Surrogate-model predictions

When HfSi(001) on BaF$_{2}$(111) is calculated with surrogate r2SCAN+rVV10 (remark: this method failed a lab check: work of separation), the work of separation is 1.06 J/m².

When Fm-3m KBr(100) on R-3m MgAl2Se4(0001) is calculated with surrogate r2SCAN+rVV10, the work of separation is 0.19 J/m².

We ran surrogate r2SCAN+rVV10 on TeO$_{2}$(110) on Bi$_{4}$O$_{7}$(010) and found that its work of separation is 1.35 J/m².

We ran surrogate r2SCAN+rVV10 on YPd$_{3}$(100) on Ba$_{3}$TiS$_{5}$(001) (remark: this method failed a lab check: work of separation) and found that its work of separation is 1.37 J/m².

When Zr$_{3}$O(10$\bar{1}$1) on YB$_{2}$(10$\bar{1}$1) is calculated with surrogate r2SCAN+rVV10, the work of separation is 2.76 J/m².

We ran surrogate r2SCAN+rVV10 on I41md NbAs(101) on R-3m KErS2(0001) (remark: this method failed a lab check: work of separation) and found that its work of separation is 0.32 J/m².

When ScNi$_{2}$(111) on Ge(100) is calculated with surrogate r2SCAN+rVV10 (remark: this method failed a lab check: work of separation), the work of separation is 2.72 J/m².

When Zr(10$\bar{1}$0) on Pd$_{4}$S(001) is calculated with surrogate r2SCAN+rVV10, the work of separation is 5.03 J/m².

When Pd(100) on Cu(110) is calculated with surrogate r2SCAN+rVV10, the work of separation is 3.6 J/m².

When P63/mmc RhTe(10-10) on Fm-3m K2Te(111) is calculated with surrogate r2SCAN+rVV10 (remark: this method failed a lab check: work of separation), the work of separation is 0.26 J/m².

We ran surrogate r2SCAN+rVV10 on TiAl$_{3}$(101) on TaIrTe$_{4}$(001) and found that its work of separation is 1.14 J/m².

When Cu(111)/SnO(001) (litharge type) is calculated with surrogate r2SCAN+rVV10 (remark: this method failed a lab check: a work of adhesion's change between two substrates), the work of separation is 1.31 J/m².